Crystal, Symmetry, Case, Method, Remark, Result
P63/mmc Re(10-10) on I41/a BaWO4(001), -, -, ML-r²SCAN+rVV10 with HSE06 band edges, this method failed a lab check, electron barrier 1.62 eV
Ba3Mg3Sb2N2, P6_3/mmc, "Ba vacancy, under the most favorable growth conditions for the defect", ML-r²SCAN+rVV10 with HSE06 band edges, further charges may be stable, formation energy with Fermi level in mid gap 1.84 eV